# ML estimates for known or invented materials (not calculations)

Formula & Space group & Functional & Remark & Result \\
\hline
β-Al0.75In0.25GaO3/β-AlGaO3 on β-Al1.25In0.25Ga0.5O3(001) & - & an ML model of a dielectric-dependent hybrid with spin–orbit coupling & this method failed a lab check & conduction-band edge of β-AlGaO$_3$ above that of β-Al$_{0.75}$In$_{0.25}$GaO$_3$ 0.5 eV \\
SrAu4Al8Si & I4/mmm & ML-DFT-r2SCAN & - & formation energy -0.5 eV per atom \\
(104) tetragonal Au$_4$Ir$_3$Pd surface & P4/mmm & ML-DFT-r2SCAN & - & E$_{ads}$ of OOH (r2SCAN) 3.6 eV \\
ML BiOCl in contact with Y (10$\bar{1}$0) & - & ML-r²SCAN+rVV10 & - & work of adhesion W$_{adh}$ for rigid separation 5.3 J/m² \\
WZr on amorphous ZrO2 & - & ML-DFT-r2SCAN & a learned potential made the glass & work of adhesion W$_{ad}$ for rigid separation 3.8 J/m² \\
cubic HfRu (111)/chalcopyrite CuAlTe$_2$ (001) interface & - & ML-r²SCAN+rVV10 & this method failed a lab check & interfacial work of separation 2.7 J/m² \\
(112) tetragonal BFe$_2$Mn surface & P4$_2$/mmc & ML-RPBE & - & ΔE_N (RPBE) -1.0 eV \\
hexagonal CoIr$_3$SbSnTa$_3$ & P6$_3$mc & ML-DFT-r2SCAN & - & plasma frequency ω$_p$ 1.6 eV \\
monoclinic Pt$_2$Se$_4$Te & P2$_1$/m & ML-DFT-PBEsol & - & shear modulus 23 GPa \\
hexagonal EuMg$_5$ & P6/mmm & ML-DFT-PBEsol & - & room-temperature resistivity 21 uOhm cm \\
amorphous Hf$_{0.58}$Si$_{0.28}$La$_{0.14}$O$_{1.93}$ & - & ML-r²SCAN with HSE06's shift & a learned potential made the glass; this method failed a lab check & predicted E$_g$ (Tauc) 5.8 eV \\
In0.25Al0.375Ga0.375As/In0.1875Ga0.8125P on GaAs(110) & - & ML-HSE06 with spin–orbit coupling & this method failed a lab check & conduction-band edge of In$_{0.1875}$Ga$_{0.8125}$P above that of In$_{0.25}$Al$_{0.375}$Ga$_{0.375}$As 0.1 eV \\